Surrogate-model predictions

[ML-r2SCAN meta-GGA] Pt2As in No. 36: elastic constant C66 = 58 GPa
[ML-r2SCAN meta-GGA] TaCrAl2 in No. 62: elastic constant C66 = 101 GPa
[ML-r2SCAN meta-GGA] FeCo2PtN in No. 123: elastic constant C66 = 101 GPa
[ML-r2SCAN meta-GGA] Th2TcFe in Amm2: elastic constant C66 = 24 GPa
[ML-r2SCAN meta-GGA] Zr2MnCu in P-1: elastic constant C66 = 38 GPa
[ML-r2SCAN meta-GGA] RuIrP in No. 1: elastic constant C66 = 118 GPa
[ML-r2SCAN meta-GGA] HfPt2Si in Cmcm: elastic constant C66 = 90 GPa
[ML-r²SCAN+rVV10] Na2(NH3)4SO4 in No. 114: elastic constant C66 = 12 GPa